Learned estimates of DFT results for known or invented materials

compound, symmetry, system, functional, remark, result
Sc5Si3 on GaAs(110), -, -, ML-DFT-r2SCAN, -, interfacial energy σ -0.5 J m-2
Cu2HgSiSe3S, Cm, "F replacing Se, optimal growth conditions for forming the defect", ML-r²SCAN with HSE06 band edges, further charges may be stable, defect formation energy E^f for a mid-gap Fermi level 1.0 eV
RuAl(110) on Li2O(110) (antifluorite structure), -, -, ML-r²SCAN+rVV10 with HSE06 band edges, -, n-type SBH 3.4 eV
Ni6GaSb, P4/mmm, -, ML-r²SCAN+rVV10, -, predicted bandgap 0.0 eV
Hf12Ta3Cu3C8, Cmcm, -, ML-DFT-r2SCAN, -, formation energy -0.7 eV atom⁻¹
Pd6PtZn, P4/mmm, -, ML-DFT-r2SCAN, -, ω_p 5.1 eV
ScS2, Pnma, (102)-oriented surface, ML-r²SCAN+U+rVV10, -, surface energy 0.6 J m-2
amorphous (Bi2O3)0.263(SrO)0.496(Ta2O5)0.241, -, -, ML-r²SCAN+rVV10, a learned potential made the glass, modulus of elasticity 54 GPa
LiPbB3S6, R3, -, ML-DFT-r2SCAN, -, ε_s 14
amorphous Ge60Te40 (at.%), -, -, ML-r²SCAN+D3, a learned potential made the glass, predicted energy gap excluding band tails 1.0 eV
"dicalcium nitride on silicon(001), with segregated Y", -, -, ML-r²SCAN with HSE06 band edges, this method failed a lab check, n-type SBH 0.3 eV
ordered GeSe0.5S1.5, P4_2/nmc, (101)-oriented surface, ML-r²SCAN+rVV10, -, E_vac − E_VBM 6.0 eV
FePtNO6, P-4m2, -, ML-DFT-HSE06, -, predicted bandgap 2.4 eV
Mg4Se3S, I-42m, -, ML-r²SCAN+rVV10, -, effective mass of holes 1.5 m0
amorphous Si0.94Mg0.06O1.534N0.271, -, -, ML-DFT-r2SCAN, a learned potential made the glass, ΔE_f -2.6 eV atom⁻¹
HfTi2Bi, Cmcm, (001)-oriented surface, ML-DFT-r2SCAN, -, E_vac − E_F 3.9 eV